Formula & Space group & System & Theory & Remark & Result \\
\hline
In$_{0.5625}$Ga$_{0.4375}$As$_{0.9375}$P$_{0.0625}$–CdS heterointerface, coherently strained to (001)-oriented MgS$_{0.375}$Se$_{0.625}$ & - & - & ML-HSE06 + spin-orbit coupling & this method failed a lab check & hole barrier from the first layer into the second 1.41 eV \\
Y$_2$O$_3$(110)/AlSb(110) stack & - & - & ML-r2SCAN+rVV10 with HSE06 band edges & - & valence offset (film less substrate) -3.06 eV \\
orthorhombic VWB$_3$ (010) & Cmcm & - & ML-DFT (r2SCAN) & - & work function 4.62 eV \\
monoclinic InSc$_2$AlO$_6$ (100) & C2/m & - & ML-DFT (r2SCAN) & - & ionization energy 6.64 eV \\
monoclinic LiNb$_3$O$_5$F$_6$ & C2/c & - & ML-DFT (r2SCAN) & - & shear modulus 36.0 GPa \\
Ba2YFe3O8 & P4/mmm & - & ML-r2SCAN+U and HSE06 & - & static permittivity 23.5 \\
orthorhombic Sc$_5$Se$_3$ (011) & Pnma & - & ML-DFT (r2SCAN) & - & work function 3.23 eV \\
orthorhombic Sc$_3$Te$_7$ (010) & Cmmm & - & ML-DFT (r2SCAN) & - & surface energy 0.12 J/m2 \\
amorphous Si7Ge12Se57S24 & - & - & ML-r2SCAN+D3 & a learned potential made the glass & formation energy -0.15 eV/atom \\
triclinic CeFeAu$_2$ & P-1 & neutral Fe vacancy, iron-rich environment & ML-DFT (r2SCAN) & - & defect formation energy 0.32 eV \\
monoclinic Mn$_6$N & C2/m & - & ML-DFT (r2SCAN) & - & shear modulus 68 GPa \\
orthorhombic Ba$_2$SiO$_4$ & Pnma & C incorporated on the O sublattice & ML-r2SCAN with HSE06 band edges & further charges may be stable & transition level above valence band (+1/0) 2.84 eV \\
crystalline Nb3WC4 on amorphous ZrO2 & - & - & ML-DFT (r2SCAN) & a learned potential made the glass; this method failed a lab check & effective work function 4.05 eV \\
orthorhombic Y$_6$AlIr$_5$ (114) & Immm & - & ML-DFT (r2SCAN) & - & work function 3.40 eV \\
RuAl(110)–litharge-type PbO(001) interface & - & - & ML-r2SCAN+rVV10 with HSE06 band edges & - & electron barrier 0.66 eV \\
Pm-3m YAg(111) on Cmce BaSiN2(010) & - & - & ML-r2SCAN+rVV10 & this method failed a lab check & work of separation 0.94 J/m² \\
trigonal Ge$_5$Sb$_2$Te$_8$ & - & Se incorporated on the Sb sublattice & ML-hybrid DFT (HSE06) & further charges may be stable & transition level above valence band (+1/0) 0.09 eV \\
orthorhombic KCaRhNbO$_6$ & Fddd & - & ML-DFT-PBEsol & - & predicted band gap 0.00 eV \\
monoclinic Gd$_4$Ho$_2$Ti$_3$O$_{15}$ (110) & C2/c & - & ML-r2SCAN+U & 4f levels left out & ionization energy 6.01 eV \\
bilayer Hf2Te & - & - & ML-r2SCAN+rVV10 & this method failed a lab check & work of separation 0.499 J/m² \\
In$_{0.125}$Al$_{0.875}$N–In$_{0.0625}$Al$_{0.375}$Ga$_{0.5625}$N heterointerface, coherently strained to (0001)-oriented Cd$_{0.125}$Mg$_{0.875}$O & - & - & ML-HSE06 + spin-orbit coupling & this method failed a lab check & hole barrier from the first layer into the second -0.26 eV \\
Pt$_3$Sn(111)–1L PtTe$_2$ interface & - & - & ML-r2SCAN+rVV10 with HSE06 band edges & this method failed a lab check & electron barrier 0.86 eV \\
RhSi & Pnma & - & ML-r2SCAN, quasi-harmonic to first order & - & mean linear thermal expansion at 300 K by r2SCAN 8.5 10⁻⁶/K \\
In$_{0.3125}$Ga$_{0.6875}$As–In$_{0.4375}$Ga$_{0.5625}$As heterointerface, coherently strained to (001)-oriented InP & - & - & ML-HSE06 + spin-orbit coupling & this method failed a lab check & hole barrier from the first layer into the second 0.05 eV \\